Na$_2$O (space group Fm$\bar{3}$m, #225), $\mathrm{Cu_{i}}$ by ML-r²SCAN with HSE06 band edges (remark: further charges may be stable) -> (0/-) CTL above the VBM 3.88 eV
NaLi$_2$NbSi$_4$O$_{12}$ (space group P2/c, #13) by ML-r2SCAN -> E$_{form}$ -2.87 eV/atom
Mn in Al at 550 K by ML-r2SCAN -> intergranular segregation free energy -0.10 eV
amorphous Si0.7N0.3O2.15 on 4H-SiC by ML-r²SCAN with hybrid band edges (remark: a learned potential made the glass; this method failed a lab check) -> CBO (Si$_{0.7}$N$_{0.3}$O$_{2.15}$ relative to 4H-SiC) 2.67 eV
C$_{12}$H$_8$N$_2$O$_9$Bi$_2$VZn$_2$ (space group P$\bar{1}$, #2) by ML-HSE06 -> estimated electronic band gap 3.33 eV
BaZrTeO$_6$ (space group P$\bar{3}$1c, #163) by ML-r2SCAN -> effective mass of holes 3.9 m_e
glassy In$_{0.07}$As$_{0.09}$Te$_{0.84}$ by ML-HSE06 (remark: a learned potential made the glass) -> estimated E$_g$ excluding tail states 1.17 eV
SiGe (Ge fraction 0.9375)/GeSn (Sn fraction 0.03125) grown on AlP$_{0.3125}$Sb$_{0.6875}$(001) by ML-HSE06 + spin-orbit coupling (remark: this method failed a lab check) -> E$_c$(Ge$_{0.96875}$Sn$_{0.03125}$) - E$_c$(Si$_{0.0625}$Ge$_{0.9375}$) -0.06 eV
ZrRhP(011) (space group P2$_1$/m, #11) by ML-r2SCAN -> workfunction 3.48 eV
Tb$_4$Hf$_3$O$_{12}$(121) (space group P$\bar{1}$, #2) by ML-r2SCAN (remark: 4f levels left out) -> ionization energy 6.25 eV
GaN covered by a-Y$_{0.6}$P$_{0.4}$O$_{1.9}$ by ML-r²SCAN with hybrid band edges (remark: a learned potential made the glass; this method failed a lab check) -> CBO (Y$_{0.6}$P$_{0.4}$O$_{1.9}$ relative to GaN) 3.05 eV
BaMo/a-HfSiO$_4$ interface by ML-r2SCAN (remark: a learned potential made the glass) -> unrelaxed interfacial separation energy per unit area 2.28 J/m²
amorphous Ga43Se57 by ML-HSE06 (remark: a learned potential made the glass) -> estimated E$_g$ excluding tail states 2.58 eV
crystalline LaN/a-HfO$_2$ interface, interfacial oxygen 4.5 nm⁻² by ML-r2SCAN (remark: a learned potential made the glass) -> unrelaxed interfacial separation energy per unit area 3.42 J/m²
CaZrO$_3$/KNbO$_3$ grown on La$_{0.5}$Bi$_{0.5}$Al$_{0.5}$Sc$_{0.5}$O$_3$(001) by an ML model of a dielectric-dependent hybrid + spin-orbit coupling (remark: this method failed a lab check) -> E$_c$(KNbO$_3$) - E$_c$(CaZrO$_3$) -2.92 eV
Li$_2$VO$_2$K (space group Cmcm, #63) by ML-r²SCAN+U -> B$_0$ 49.7 GPa